Estimated by a model fitted to DFT

We ran surrogate HSE06 on N on O's site next to a vacancy of O in monoclinic HfO2 in P21/c (remark: shallow levels aren't counted) and found that its energy of the -1/-2 transition below the conduction band bottom is 0.12 eV. When diffusing Co interstitials in the +1 charge state in 4H-SiC is calculated with ML-predicted HSE06, the hopping barrier for long-range diffusion is 2.23 eV.